{"compound": "orthorhombic Sc3MnB7(1 3 1) surface", "space_group": "#63", "method": "ML-r2SCAN", "adsorption energy of HCOO by r2SCAN [eV]": -3.69}
{"compound": "La3Rh2", "space_group": "R-3", "system": "(0001) surface", "method": "an ML model of the study of adsorption in HSE06+D4 (starting from r²SCAN+rVV10's structures)", "adsorption energy of CO by HSE06+D4 [eV]": -2.13}
{"compound": "orthorhombic Sr2TcPd4Ru7(0 1 3) surface", "space_group": "#71", "method": "ML-RPBE", "adsorption energy of H by RPBE [eV]": -0.58}
{"compound": "MgSn3", "space_group": "I4/mmm", "system": "(114) surface", "method": "an ML model of the study of adsorption in HSE06 (starting from r²SCAN's structures)", "adsorption energy of H by HSE06 [eV]": 0.34}
{"compound": "CaAl2O4", "space_group": "R-3m", "system": "(10-14) surface", "method": "an ML model of the study of adsorption in HSE06+D4 (starting from r²SCAN's structures)", "adsorption energy of OH by HSE06+D4 [eV]": 1.16}
{"compound": "orthorhombic CaNiIn2(0 2 3) surface", "space_group": "#63", "method": "ML-RPBE", "adsorption energy of CO by RPBE [eV]": -1.41}
{"compound": "rhombohedral ZnAlAsTe(10-17) surface", "space_group": "#160", "method": "ML-RPBE", "adsorption energy of O by RPBE [eV]": 0.04}
{"compound": "tetragonal Zr6Fe2Cu10Ni9(0 0 1) surface", "space_group": "#123", "method": "ML-r2SCAN", "adsorption energy of O by r2SCAN [eV]": -1.96}